Estimated by a model fitted to DFT

polar orthorhombic HfO2, carbon replacing a hafnium atom paired with selenium in place of one oxygen atom by ML-HSE06 (remark: shallow levels aren't counted) => charge transition level (0/-2) below the conduction band minimum 1.63 eV
wurtzite GaN, Li on Ga's site next to P on Ga's site by ML-HSE06 => binding energy evaluated at the valence band's top 0.83 eV
4H-SiC, B on Si's site next to interstitial N by surrogate HSE06 (remark: shallow levels aren't counted) => depth of the +2/+1 level below the CBM 2.87 eV
theta-Al2O3, nearest-neighbour pair of Ga at a site normally held by Al and Sn on the Al sublattice by ML-estimated HSE06 => equilibrium binding energy at mid-gap 0 eV
β-Ga2O3 (C2/m), N_O-O_i complex by estimated HSE06 => binding energy for E_F pinned at the host's own trapped hole's level 0.49 eV
zinc-blende InP, O substituting for P next to F substituting for P by ML-HSE06 => binding energy associated with F_P(0) + O_P(+1) → F_P–O_P(+1) 0.76 eV
GaAs (F-43m), Hf migration by the interstitial mechanism, zinc-blende, charge +2 by ML-r2SCAN => kinetic barrier to long-range diffusion 1.68 eV
zircon-type ZrSiO4 (I41/amd, no. 141), interstitial vanadium diffusion, 2+ charge state by ML-estimated DFT-HSE06 => migration barrier 0.89 eV
wurtzite ZnO, complex of substitutional B on the Zn sublattice and Te replacing an O atom by ML-HSE06 (remark: shallow levels aren't counted) => +2/+1 charge-state transition energy above the VBM 0.14 eV
diamond (C), complex formed by interstitial vanadium and interstitial K by surrogate HSE06 => E$_{bind}$ (K$_{i}^{+1}$ + vanadium$_{i}^{0}$ → (K$_{i}$-vanadium$_{i}$)$^{+1}$, energy cost of separating the pair) 1.18 eV
Si3N4 (P63/m), P migration by the vacancy mechanism, β-phase, on N's site, paired with a vacancy of N, charge -1 by surrogate HSE06 => kinetic barrier to long-range diffusion 4.89 eV
CaF2, I interstitial carrying total charge +3, fluorite-type by estimated r2SCAN => rate-limiting migration barrier 2.06 eV